Crystal	Symmetry	Method	Result
Pt2Ba7Te2	Imm2, no. 44	ML-r2SCAN meta-GGA	shear sound velocity 1.3 km/s
SnYLaTe7	P3m1, no. 156	ML-r2SCAN meta-GGA	B/G 2.1